## BrF<sub>5</sub>Pb<sub>2</sub>Ra in P4/nmm
ML-r2SCAN results
formation energy: -2.86 eV/atom

## O<sub>4</sub>Sr<sub>3</sub>Zn in Pmn2<sub>1</sub>
ML-r2SCAN results
formation energy: -2.53 eV/atom

## Ag<sub>2</sub>GeSc<sub>2</sub>Si<sub>4</sub>Y in P-3m1
ML-r2SCAN results
formation energy: -0.52 eV/atom

## Co<sub>4</sub>IrPt<sub>4</sub> in Cmmm
ML-r2SCAN results
formation energy: -0.07 eV/atom

## Mg<sub>2</sub>O<sub>9</sub>Ta<sub>2</sub>Ti in R-3c
ML-HSE06 results
formation energy: -2.96 eV/atom

## Ta2Co2Au in P4/mbm
ML-r2SCAN results
formation energy: -0.11 eV/atom

## AsGaHf<sub>2</sub>MnPdSr<sub>2</sub> in P-3m1
ML-r2SCAN results
formation energy: -0.62 eV/atom

## Ta4Ni2Rh3Ir7 in P-4m2
ML-r2SCAN results
formation energy: -0.59 eV/atom

## Mn11TeS20 in P2/m
ML-r2SCAN results
formation energy: -0.76 eV/atom

## Rb4Mg3ZnSn2Se10 in Pmn21
ML-r2SCAN+rVV10 results
formation energy: -1.15 eV/atom

## Ga<sub>3</sub>GeNi<sub>2</sub>Pt<sub>2</sub> in Cm
ML-r2SCAN results
formation energy: -0.47 eV/atom

## NbO<sub>32</sub>Y<sub>14</sub>Zr in P1
ML-r2SCAN results
formation energy: -3.35 eV/atom